# Neural-network predictions (not calculations)

ML-r2SCAN+rVV10 gives AlMgLa2S5 (space group #143) a Drude plasma frequency of 1.51 eV.
ML-r2SCAN+rVV10 with HSE06 band edges gives a hexagonal LaGa2 (10-11) contact to rhombohedral CuAlO2 (01-12) (remark: this method failed a lab check) a Schottky barrier height for electrons of 1.21 eV.